tetragonal calcium chromium oxide (CaCr₂O₇) (I4/mmm, no. 139) was studied in ML-r2SCAN, where its energy of formation equals -2.10 eV per atom.
Within ML-r2SCAN, cubic copper gold antimonide (CuAuSb) (F-43m, no. 216) is found to have a bulk modulus of 105 GPa.
Within ML-r2SCAN, Al₃Sb on top of amorphous HfSiO₄, interfacial oxygen 4.5 nm⁻² (remark: a learned potential made the glass) is found to have a unrelaxed work of separation of 1.88 J/m².
Within ML-r2SCAN+rVV10, orthorhombic SeTiO₂S₂ (Pmc2₁, no. 26) is found to have a predicted band gap of 1.11 eV.
Within ML-r2SCAN, hexagonal titanium chromium carbide (Ti₂CrC₇) (P6₃/mmc, no. 194) is found to have a shear modulus of 132 GPa.
orthorhombic intermetallic AgBi₂Pb (Pbam, no. 55) was studied in ML-r2SCAN, where its resistivity at 300 K equals 58 μΩ cm.
monoclinic sodium neptunium nitride (NaNpN₂) (C2/m, no. 12) was studied in ML-r2SCAN, where its mean lattice thermal conductivity with one isotope of each element at 300 K by the Boltzmann equation in r2SCAN equals 8.1 W/(m K).
Within ML-r2SCAN, YTi on amorphous ZrO2 (remark: a learned potential made the glass; this method failed a lab check) is found to have an effective work function of 3.58 eV.
Within ML-r2SCAN, a neutral vacant N site in cubic indium gallium zirconium nitride (In₇Ga₂₄ZrN₃₂) (P-43m, no. 215) (at the N-rich extreme) is found to have a defect formation energy of 1.00 eV.
monoclinic C₁₁H₁₃ClN₂O₂ (P2₁, no. 4) was studied in ML-r2SCAN+rVV10, where its hole mass equals 9.3 m_e.
P63mc ZnO(11-20) on F-43m GaP(110) was studied in ML-r2SCAN+rVV10 (remark: this method failed a lab check), where its work of separation equals 0.99 J/m².
a cubic Mo (100)/tetragonal Cu₂CdSnTe₄ (001) Schottky contact was studied in ML-r2SCAN+rVV10 with HSE06 band edges (remark: this method failed a lab check), where its electron barrier equals 0.37 eV.
Within ML-r2SCAN with hybrid band edges, amorphous Hf₀.₉P₀.₁O₂.₀₅ in contact with single-layer WSe₂ (remark: a learned potential made the glass; this method failed a lab check) is found to have an electron barrier of 1.55 eV.
Within ML-r2SCAN, tetragonal GaIn₆Sc₂Mg₃Sr₂Ba (I-4m2, no. 119) is found to have a predicted band gap of 0.00 eV.
Within ML-r2SCAN, monoclinic Fe₁₄In₃Sb₃O₄ (C2/m, no. 12) is found to have a bulk modulus of 94 GPa.
BeTe (001) contacted by ErS was studied in ML-r2SCAN with HSE06 band edges (remark: this method failed a lab check; 4f levels left out), where its electron barrier equals 1.81 eV.